These calculated values have been blurred a little, so none is exact.

For the valence band offset E_v(WSe2) − E_v(In2Se3-tet) for In2Se3-tet on WSe2 (remark: this method failed a lab check: barrier for holes), the approximate r2SCAN+rVV10 with HSE06 band edges value is 0.26 eV.
Applied to a GaN/In0.0625Al0.3125Ga0.625N heterostructure grown on GaN(0001) (remark: this method failed a lab check: barrier for holes), approximate HSE06+SOC gives the valence band offset E_v(GaN) − E_v(In0.0625Al0.3125Ga0.625N) as 0.02 eV.
Here the transition level (3-/4-) below E_c for a vacancy of Zn next to a vacancy of Zn in ZnTe (F-43m) (remark: v_Zn–v_Zn can rearrange into a lower defect) is given by approximate HSE as 0.18 eV.
For a complex of a gallium-on-arsenic antisite defect and a hydrogen interstitial defect in GaAs (gallium arsenide), we find the approximate r²SCAN pairing energy (energy released on pairing) for Ga_As′ + H_i^• -> (Ga_As–H_i)^× to be about 1.47 eV.
Note that the approximate PBE0 pairing energy (energy released on pairing) for La_Hf′ + N_O^••• -> (La_Hf–N_O)^•• for a complex of lanthanum replacing hafnium and nitrogen replacing oxygen in ordered Hf0.5Zr0.5O2 (#7, chemically ordered alloy) is about 1.00 eV.
For a complex of zirconium replacing scandium and a hydrogen interstitial defect in cubic scandium oxide, the approximate HSE transition level (0/2-) below E_c is -0.01 eV.
Note on Mn migration by the vacancy mechanism in Ti (P63/mmc, hcp, on Ti's site, paired with a vacancy of Ti): vacancy formation energy with approximate r²SCAN is about 2.7 eV.
